Neural-network predictions for real and hypothetical materials

[ML-r2SCAN+rVV10] Ba₃LaP₃ in No. 14, neutral vacancy on the barium sublattice, barium chemical potential at its upper limit: defect formation energy = 4.09 eV
[ML-r2SCAN+rVV10 with HSE06 band edges] Ti₃C₂Cl₂/1L-GaTe (remark: this method failed a lab check): electron barrier = 1.04 eV
[ML-DFT-r2SCAN] Ba₁₈Ag₁₇Pd₂Au₅ in No. 65: plasma frequency = 2.60 eV
[ML-DFT-r2SCAN] interface between Nb₃Sn and ZnO(0001̄): interface energy = -1.49 J/m²
[ML-DFT-r2SCAN] interface between TaRu and AlGaAs₂(001): interface energy = 0.73 J/m²
[ML-r2SCAN+rVV10] glassy Te₆₅S₃₀Ge₅ (remark: a learned potential made the glass): formation energy = 0.07 eV/atom
[ML-DD-r2SCANH with spin-orbit coupling] BaPdTeO₆ in No. 149: estimated band gap = 4.21 eV
[ML-r2SCAN+rVV10 with HSE06 band edges] hexagonal Sc₂O₂S(0001)/orthorhombic K₂PtS₂(001) interface, fit 3: valence offset (film less substrate) = -2.54 eV
[ML-r2SCAN with HSE06 band edges] interface between WB₂ and Si(111) (remark: this method failed a lab check): electron barrier = 0.59 eV
[ML-HSE06 with spin-orbit coupling where it matters, averaged at 300 K, over all directions] RbK₃Te₄ in No. 9: mean hole mass in HSE06 = 1.75 mₑ
[ML-r2SCAN and PBEsol+U] AgCrHfS4 in Cm: static permittivity = 24.2
[ML-DFT-HSE06] SrBaBiNbO6 in P21: estimated band gap = 3.48 eV
[ML-r2SCAN+U] RaCr₃Sn₇AuF₂₄ in No. 74: estimated band gap = 1.47 eV
[ML-DFT-r2SCAN] Ge₃PbSO₇ in No. 14: shear modulus = 20.3 GPa
[ML-DFT-r2SCAN] Ta₃WMn₂ in No. 123, (001) facet: surface energy = 3.21 J/m2
[ML-r2SCAN, quasi-harmonic to first order] Zr₆CuGe₃As₃ in No. 6: mean linear thermal expansion at 300 K by r2SCAN = 9.2 10⁻⁶/K
[ML-r2SCAN and HSE06] MgV₂O₆ in No. 12: static permittivity = 13.1
[ML-r2SCAN+rVV10] Sc₆Cd₄Te₉SeO₃ in No. 2, 300 K: isotopically pure lattice thermal conductivity = 1.36 W/(m K)
[ML-DFT-PBEsol] HfSi₂P₄ in No. 166, (0001) facet: work function = 5.34 eV
[ML-r2SCAN+rVV10] rhombohedral ZnGeO₃(0001)/orthorhombic NiSi(001) interface (remark: this method failed a lab check): work of separation = 1.72 J/m²
[ML-r2SCAN+rVV10] Sc₃Ga₃Te₄I₄ in No. 160, (112̄0) facet: surface energy = 0.53 J/m2
[ML-DFT-r2SCAN] Ga(BrO₃)₃ in No. 9: electronic permittivity = 3.22
[an ML model of a dielectric-dependent hybrid+SOC] SrZr0.25Ti0.75O3/KTa0.5Sb0.5O3 on Sr0.5Ca0.5HfO3(001) (remark: this method failed a lab check): electron barrier from the first layer into the second = 0.62 eV
[ML-r2SCAN+rVV10] Sr₂Te₃ in No. 71 (remark: without LO-TO splitting): top optical phonon = 146 cm-1